# Values estimated by a neural network for possibly hypothetical materials

ML-r2SCAN run on Tl₅Ge₃P (P6̄, no. 174), (Ge_Tl + Tl_Ge) defect complex, charge: 0 finished: site-exchange energy for two neighboring atoms = 0.95 eV
ML-r2SCAN run on CrN (Fm3̄m, no. 225), (Cr_N + N_Cr) defect complex, charge: 0 finished: site-exchange energy for two neighboring atoms = 13.86 eV
ML-r2SCAN run on V₃Pd (Pm3̄n, no. 223), interchange of one Pd atom and one V atom, charge: 0 finished: site-exchange energy for two neighboring atoms = 0.41 eV
ML-r2SCAN run on Sr₃Sb(BO₃)₃ (R3̄, no. 148), (Sr_Sb + Sb_Sr) defect complex, charge: 0 finished: site-exchange energy for two neighboring atoms = 0.39 eV
ML-r2SCAN+rVV10 run on Ba2CaAgSe4 (P2/m), Ba and Ag on each other's sites, charge: 0 finished: site-exchange energy for two neighboring atoms = 0.64 eV
ML-r2SCAN+U+rVV10 run on NiMoTeO₆ (P2₁2₁2, no. 18), (Ni_Te + Te_Ni) defect complex, charge: 0 finished: site-exchange energy for two neighboring atoms = 2.47 eV
ML-r2SCAN run on Cu4GeO4 (I41md), Ge and Cu on each other's sites, charge: 0 finished: site-exchange energy for two neighboring atoms = 2.12 eV
ML-r2SCAN run on PbPt₂ (I4/mmm, no. 139), (Pt_Pb + Pb_Pt) defect complex, charge: 0 finished: site-exchange energy for two neighboring atoms = 1.87 eV